Surrogate-model predictions

monoclinic HfO2 (space group P21/c), hafnium vacancy adjacent to the nitrogen interstitial (V_Hf–N_i)
functional: surrogate DFT-HSE06
binding energy (V_Hf[−4] + N_i[+2] → (V_Hf–N_i)[−2], energy cost of separating the pair): 4.74 eV

2H-WS2 (space group P63/mmc), silver replacing tungsten adjacent to rhenium replacing tungsten (AgW–ReW)
functional: ML-estimated DFT-HSE06
binding energy (neutral defects, energy cost of separating the pair): 1.34 eV

monoclinic Ga2O3, calcium replacing gallium adjacent to the gallium vacancy (CaGa–VGa)
functional: estimated DFT-HSE06
binding energy (Ca_Ga[+1] + V_Ga[+1] → (Ca_Ga–V_Ga)[+2], energy cost of separating the pair): 1.71 eV

cubic BN, beryllium replacing boron adjacent to chlorine replacing nitrogen (BeB–ClN)
functional: surrogate DFT-HSE06
binding energy (neutral defects, energy cost of separating the pair): 6.45 eV

zinc-blende GaP (space group F-43m), iron replacing gallium adjacent to sodium replacing gallium (FeGa–NaGa)
functional: ML-DFT-HSE06
binding energy (n-type limit, E_F = E_c, energy cost of separating the pair): -0.65 eV

zinc-blende GaSb (space group F-43m), interstitial Cu next to interstitial Li
functional: surrogate DFT-HSE06
binding energy (Cu_i[+1] + Li_i[+1] → (Cu_i–Li_i)[+2], energy cost of separating the pair): -0.12 eV

zinc-blende Si0.5Ge0.5, phosphorus replacing silicon adjacent to the nickel interstitial (P_Si–Ni_i), ordered alloy
functional: surrogate DFT-HSE06
binding energy (neutral defects, energy cost of separating the pair): 0.1 eV

InGaZnO4 (space group P2/m), hafnium replacing indium adjacent to zirconium replacing zinc (HfIn–ZrZn), ordered alloy
functional: ML-predicted DFT-HSE06
binding energy (Hf_In[+1] + Zr_Zn[+2] → (Hf_In–Zr_Zn)[+3], energy cost of separating the pair): -0.32 eV

α-Al2O3 (space group R-3c), tin replacing aluminum adjacent to the copper interstitial (Sn_Al–Cu_i)
functional: surrogate DFT-HSE06
binding energy (Sn_Al[−1] + Cu_i[+1] → (Sn_Al–Cu_i)[0], energy cost of separating the pair): 1.14 eV

CuAu-I ordered InGaAs2 (space group P-4m2), C on As's site next to interstitial Na, an ordered alloy
functional: estimated DFT-HSE06
binding energy (C_As[−1] + Na_i[+1] → (C_As–Na_i)[0], energy cost of separating the pair): 0.3 eV

diamond cubic Si (space group Fd-3m), Al on Si's site next to interstitial vanadium (V, which isn't a vacancy)
functional: ML-predicted DFT-HSE06
binding energy (n-type limit, E_F = E_c, energy cost of separating the pair): 0.55 eV

wurtzite ZnO (space group P63mc), silver replacing zinc adjacent to nickel replacing zinc (AgZn–NiZn)
functional: estimated DFT-HSE06
binding energy (Ag_Zn[−1] + Ni_Zn[0] → (Ag_Zn–Ni_Zn)[−1], energy cost of separating the pair): 0.13 eV

α-quartz SiO2 (space group P3221), cadmium replacing silicon adjacent to strontium replacing silicon (CdSi–SrSi)
functional: surrogate DFT-HSE06
binding energy (n-type limit, E_F = E_c, energy cost of separating the pair): -2.02 eV

ordered Hf0.5Zr0.5O2 (space group Pc), iron replacing hafnium adjacent to titanium replacing zirconium (FeHf–TiZr), ordered alloy
functional: estimated DFT-HSE06
binding energy (Fe_Hf[−2] + Ti_Zr[−2] → (Fe_Hf–Ti_Zr)[−4], energy cost of separating the pair): -0.4 eV

Cu2O (space group Pn-3m), silicon replacing oxygen adjacent to the fluorine interstitial (Si_O–F_i)
functional: ML-DFT-HSE06
binding energy (Si_O[0] + F_i[+1] → (Si_O–F_i)[+1], energy cost of separating the pair): 1.54 eV

rock-salt MgO, gallium replacing magnesium adjacent to the chromium interstitial (Ga_Mg–Cr_i)
functional: estimated DFT-HSE06
binding energy (Ga_Mg[+1] + Cr_i[+2] → (Ga_Mg–Cr_i)[+3], energy cost of separating the pair): -0.64 eV

antiferrodistortive SrTiO3, silver replacing titanium adjacent to boron replacing strontium (AgTi–BSr)
functional: surrogate DFT-HSE06
binding energy (Ag_Ti[0] + B_Sr[+1] → (Ag_Ti–B_Sr)[+1], energy cost of separating the pair): 0.78 eV

zinc-blende GaAs, fluorine replacing arsenic adjacent to zinc replacing gallium (FAs–ZnGa)
functional: ML-DFT-HSE06
binding energy (E_F = E_v + E_g/2, energy cost of separating the pair): 1.11 eV

2H-MoS2 (space group P63/mmc), aluminum replacing molybdenum adjacent to aluminum replacing molybdenum (AlMo–AlMo)
functional: surrogate DFT-HSE06
binding energy (Al_Mo[−2] + Al_Mo[−1] → (Al_Mo–Al_Mo)[−3], energy cost of separating the pair): -0.35 eV

monoclinic ZrO2 (space group P21/c), hafnium replacing zirconium adjacent to iodine replacing oxygen (HfZr–IO)
functional: ML-estimated DFT-HSE06
binding energy (Hf_Zr[0] + I_O[+1] → (Hf_Zr–I_O)[+1], energy cost of separating the pair): 0.05 eV

Ge-I, substitutional fluorine dopant adjacent to a substitutional vanadium dopant
functional: ML-predicted DFT-HSE06
binding energy (F_Ge[+1] + vanadium_Ge[−1] → (F_Ge–vanadium_Ge)[0], energy cost of separating the pair): 1.62 eV

c-In2O3, phosphorus replacing oxygen adjacent to titanium replacing indium (PO–TiIn)
functional: ML-predicted DFT-HSE06
binding energy (neutral defects, energy cost of separating the pair): 1.24 eV

wurtzite GaN (space group P63mc), As on N's site next to Nb on Ga's site
functional: ML-DFT-HSE06
binding energy (As_N[0] + Nb_Ga[+2] → (As_N–Nb_Ga)[+2], energy cost of separating the pair): 0.25 eV

4H-SiC, arsenic replacing silicon adjacent to nitrogen replacing silicon (AsSi–NSi)
functional: surrogate DFT-HSE06
binding energy (n-type limit, E_F = E_c, energy cost of separating the pair): 0.89 eV

cubic BAs (space group F-43m), silicon replacing boron adjacent to titanium replacing boron (SiB–TiB)
functional: ML-DFT-HSE06
binding energy (neutral defects, energy cost of separating the pair): 0.14 eV

cubic Y2O3 (space group Ia-3), tin replacing yttrium adjacent to the yttrium vacancy (SnY–VY)
functional: estimated DFT-HSE06
binding energy (neutral defects, energy cost of separating the pair): 3.37 eV

cubic diamond (C), chlorine interstitial adjacent to the copper interstitial (Cl_i–Cu_i)
functional: ML-estimated DFT-HSE06
binding energy (Cl_i[+1] + Cu_i[+1] → (Cl_i–Cu_i)[+2], energy cost of separating the pair): -0.32 eV

wurtzite AlN (space group P63mc), gallium replacing aluminum adjacent to tin replacing aluminum (GaAl–SnAl)
functional: ML-DFT-HSE06
binding energy (Ga_Al[0] + Sn_Al[+1] → (Ga_Al–Sn_Al)[+1], energy cost of separating the pair): 0 eV

cubic Sc2O3 (space group Ia-3), Cd on Sc's site next to interstitial F
functional: ML-estimated DFT-HSE06
binding energy (Cd_Sc[0] + F_i[0] → (Cd_Sc–F_i)[0], energy cost of separating the pair): 0.88 eV

β-Si3N4, magnesium replacing silicon adjacent to tin replacing silicon (MgSi–SnSi)
functional: surrogate DFT-HSE06
binding energy (neutral defects, energy cost of separating the pair): 0.33 eV

zinc-blende InP (space group F-43m), nickel interstitial adjacent to the oxygen interstitial (Ni_i–O_i)
functional: surrogate DFT-HSE06
binding energy (Ni_i[+1] + O_i[0] → (Ni_i–O_i)[+1], energy cost of separating the pair): 0.3 eV

zinc-blende ZnSe (space group F-43m), titanium replacing zinc adjacent to the fluorine interstitial (Ti_Zn–F_i)
functional: estimated DFT-HSE06
binding energy (Ti_Zn[+1] + F_i[−1] → (Ti_Zn–F_i)[0], energy cost of separating the pair): 0.66 eV